# ML estimates for real and hypothetical materials (not calculations)

Li2YSbS4 in Imma; ML-HSE; estimated band gap 2.09 eV
rhombohedral LaSrAsS in R3m; ML-HSE; estimated band gap 1.20 eV